Estimates from a network trained on simulations for possibly hypothetical materials:

Within an ML model of a dielectric-dependent hybrid + SOC, the Ca$_{0.5}$Pb$_{0.5}$Zr$_{0.25}$Hf$_{0.75}$O$_{3}$–BaIrO$_{3}$ heterointerface, (001) orientation, at the in-plane lattice constant of PbHf$_{0.25}$Sn$_{0.75}$O$_{3}$ (remark: this method failed a lab check) is found to have a valence band offset E$_{v}$(Ca$_{0.5}$Pb$_{0.5}$Zr$_{0.25}$Hf$_{0.75}$O$_{3}$) − E$_{v}$(BaIrO$_{3}$) of 0.86 eV.

A dilute Te solute in Sb (space group R-3m) was studied in ML-r2SCAN+rVV10, where its solution energy relative to the elemental solute equals -0.04 eV.

Na7Mg6TeH17 (space group C2/m) was studied in ML-r2SCAN, where its predicted energy gap equals 3.49 eV.

a-Al$_{30.7}$Mg$_{7.5}$B$_{3.3}$O$_{58.5}$ was studied in ML-r2SCAN+rVV10 (remark: a learned potential made the glass), where its mass density ρ$_{m}$ equals 3.01 g cm⁻³.

monoclinic Al$_{3}$Ba$_{2}$I$_{2}$ (space group C2/m) was studied in ML-r2SCAN, where its K$_{0}$ equals 27.0 GPa.

Within ML-r2SCAN, monoclinic FGaGeO$_{4}$Sr (space group C2/c) is found to have an average electron effective mass of 0.39 m₀.

Cmcm FeAl6(001) on F-43m SiC(110) was studied in ML-r2SCAN+rVV10 with HSE06 band edges (remark: this method failed a lab check), where its E$_{c}$ − E$_{F}$ at the interface equals 0.55 eV.

Within ML-r2SCAN, YRh$_{5}$/diamond(111) is found to have an energy per unit interface area of 2.78 J/m2.